Surrogate-model predictions for materials that may not exist

Calculations on Ba4CaCl10 (R-3m) with ML-r²SCAN+rVV10 yield an effective mass of electrons of 1.09 m_e.
With ML-r²SCAN+rVV10, we obtain for C24H26Co (P-1) an effective mass of electrons of 8.2 m_e.
Calculations on BaPr₂ZnS₅ (I4/mcm) with ML-r2SCAN meta-GGA yield an effective mass of electrons of 0.52 m_e.
Calculations on Lu₂MgTaO₅N (P2₁) with ML-r2SCAN meta-GGA yield an effective mass of electrons of 3.3 m_e.
Calculations on C₁₀H₁₂ClNHf (P-1) with ML-r²SCAN+rVV10 yield an effective mass of electrons of 7.8 m_e.
With ML-r²SCAN+rVV10, we obtain for Cu₂CdP₈ (P2₁/c) an effective mass of electrons of 0.52 m_e.
With ML-r2SCAN meta-GGA, we obtain for BaCaTi2O6 (P4/mmm) an effective mass of electrons of 0.74 m_e.
Calculations on NiTi(BO₃)₂ (Pnma) with ML-r2SCAN meta-GGA yield an effective mass of electrons of 10.0 m_e.
Calculations on Sr₂NaBiS₄ (P2/m) with ML-r²SCAN+rVV10 yield an effective mass of electrons of 0.36 m_e.
With ML-r²SCAN+U, we obtain for Rb₂UBr₅F (Fddd) an effective mass of electrons of 22.0 m_e.
Calculations on ScInW₂O₈ (P-3m1) with ML-r²SCAN+U yield an effective mass of electrons of 1.45 m_e.
With ML-r²SCAN+rVV10, we obtain for AgScSe2 (R-3m) an effective mass of electrons of 0.80 m_e.
Calculations on LiHTe3 (P-1) with ML-r²SCAN+rVV10 yield an effective mass of electrons of 0.31 m_e.
With ML-r2SCAN meta-GGA, we obtain for strontium yttrate (SrY₂O₄) (Fd-3m) an effective mass of electrons of 0.49 m_e.
With ML-r2SCAN meta-GGA, we obtain for Ag6BiBTe6 (C2/c) an effective mass of electrons of 0.35 m_e.
Calculations on Mg11CdP4N4 (P1) with ML-r²SCAN, without spin-orbit coupling, over all directions yield an effective mass of electrons of 0.275 m_e.
Calculations on Ca₁₃Ag₃Bi₂Sb₃P₄ (Pm) with ML-r²SCAN+rVV10 yield an effective mass of electrons of 0.64 m_e.
Calculations on Gd₃Si₈N₄Cl₅O₁₂ (I-4) with ML-r2SCAN meta-GGA yield an effective mass of electrons of 32 m_e.
With ML-r²SCAN+rVV10, we obtain for Na₂YPuTe₄ (P2/m) an effective mass of electrons of 12.0 m_e.
With ML-r2SCAN meta-GGA, we obtain for Be₂Tl₃Cu₃Br₃Cl₆F₄ (I4/mcm) an effective mass of electrons of 8.2 m_e.
With ML-r2SCAN meta-GGA, we obtain for HfGeMoS₆ (P4₂nm) an effective mass of electrons of 1.45 m_e.
Calculations on Fe₃AsO₆ (Imm2) with ML-r2SCAN meta-GGA yield an effective mass of electrons of 7.0 m_e.
With ML-r²SCAN+rVV10, we obtain for Rb₂SrCaAt₆ (P-1) an effective mass of electrons of 0.29 m_e.
Calculations on K₃Nb₃Ni₃Br₆F₁₀ (Pnma) with ML-r²SCAN+rVV10 yield an effective mass of electrons of 29 m_e.